Output of a DFT surrogate for possibly hypothetical materials

Calculations on AgY₄Cu₅ (P4/mmm) with ML-DFT-r2SCAN yield a P-wave velocity V_P of 4.28 km/s.